Machine-learning estimates, not calculations

formula & functional & remark & work of separation W_sep [J/m²] \\
\hline
CuZn (110) in contact with ZrSiO4 (100) (zircon structure) & ML-estimated r²SCAN+rVV10 & this method failed a lab check: a work of adhesion's change between two substrates & 0.76 \\
AlN (11-20)/Rb2PtS2 (001) & ML-estimated r²SCAN+rVV10 & - & 0.43 \\
HfS2 (0001)/Sr2NI (0001) & ML-estimated r²SCAN+rVV10 & - & 0.16 \\
CuSe2 (101)/CdAs2O6 (10-11) & ML-estimated r²SCAN+rVV10 & this method failed a lab check: work of separation & 0.3 \\
PdCoO2 (01-12)/Ga2Te5 (121) & ML-estimated r²SCAN+rVV10 & this method failed a lab check: work of separation & 0.94 \\
Ca(001) on RhSi(110) (FeSi structure) & ML-estimated r²SCAN+rVV10 & this method has passed no lab check, and failed one on pairs that react & 2.34 \\
Pm-3m HoTl(111) on Pnma MgB4(001) & ML-estimated r²SCAN+rVV10 & this method failed a lab check: work of separation & 2.47 \\
β-W (111)/tetragonal ZrO2 (101) & ML-estimated r²SCAN+rVV10 & this method failed a lab check: work of separation & 2.81 \\
HoRh (100)/LiRhO2 (10-14) & ML-estimated r²SCAN+rVV10 & this method failed a lab check: work of separation & 3.46 \\
YTaO4 (001)/CaO2 (001) & ML-estimated r²SCAN+rVV10 & - & 0.86 \\
P6/mmm YCu5(10-10) on P4/nmm PaAs2(001) & ML-estimated r²SCAN+rVV10 & - & 2.03 \\
Ti2O (0001)/YB12 (110) & ML-estimated r²SCAN+rVV10 & - & 6.07 \\
Ce (111) in contact with SrF2 (110) (fluorite structure) & ML-estimated r²SCAN+rVV10 & this method failed a lab check: a work of adhesion's change between two substrates & 0.8 \\
Be (0001) in contact with Sr-terminated SrMoO3 (001) (cubic perovskite structure) & ML-estimated r²SCAN+rVV10 & this method has passed no lab check, and failed one on pairs that react & 1.33 \\
C2/m NbAs2(20-1) on I4/m Ti4O5(001) & ML-estimated r²SCAN+rVV10 & - & 2.23 \\
Pm-3m ZrRu(110) on Pm-3m Rb3AuO(110) & ML-estimated r²SCAN+rVV10 & this method failed a lab check: work of separation & 1.83 \\
Bi2Ir2O7 (100)/Ni2Si (100) & ML-estimated r²SCAN+rVV10 & - & 2.26 \\
HgCdTe2 (100) [zincblende (110)]/LaScO3 (100) & ML-estimated r²SCAN+rVV10 & - & 0.49 \\
SrHg (100)/LiF (100) & ML-estimated r²SCAN+rVV10 & this method failed a lab check: work of separation & 0.53 \\
Os (0001) in contact with CaSnO3 (001) (orthorhombic perovskite structure) & ML-estimated r²SCAN+rVV10 & this method failed a lab check: a work of adhesion's change between two substrates & 2.07 \\
MgO (100)/KHoS2 (0001) & ML-estimated r²SCAN+rVV10 & - & 0.19 \\
P63/mmc Ti2AlC(0001) on Pnma Ca2Sn(001) & ML-estimated r²SCAN+rVV10 & this method failed a lab check: work of separation & 1.97 \\
Gd2BiO2 (101)/GdNbO4 (010) & ML-estimated r²SCAN+rVV10 & this method failed a lab check: work of separation & 0.77 \\
Y2BiO2 (001)/TlInSe2 (110) & ML-estimated r²SCAN+rVV10 & this method failed a lab check: work of separation & 1.9 \\
Bi2Ir2O7 (110)/CaCN2 (01-12) & ML-estimated r²SCAN+rVV10 & this method failed a lab check: work of separation & 1.25 \\
P6/mmm ZrB2(0001) on P213 CoSi(111) & ML-estimated r²SCAN+rVV10 & - & 5.08 \\
GdSb (100)/HfSiS (001) & ML-estimated r²SCAN+rVV10 & - & 1.19 \\
CuZn (110) in contact with TiB (210) (FeB structure) & ML-estimated r²SCAN+rVV10 & this method has passed no lab check, and failed one on pairs that react & 3.37 \\
ScPt (110)/Ag (111) & ML-estimated r²SCAN+rVV10 & - & 2.19 \\
Im-3m Nb(100) on Fm-3m CoSi2(111) & ML-estimated r²SCAN+rVV10 & - & 4.41 \\
Cmcm BaPdS2(110) on Fdd2 Au2O3(100) & ML-estimated r²SCAN+rVV10 & - & 1.63 \\
Y4C5 (010)/Sc2C (0001) & ML-estimated r²SCAN+rVV10 & - & 3.02 \\